1. SrTiV₉In₃Pt₂ (P4mm, No. 99): ML-r²SCAN bare plasma frequency ωpl 2.34 eV
2. B4CCo2 (Imma): ML-r²SCAN r2SCAN plasma frequency 2.97 eV